A fitted model's guesses.

Task: estimate the ML-DFT (PBEsol) result for Cr4Cu9Mg8 [No. 143].
Answer: rigidity modulus 40.0 GPa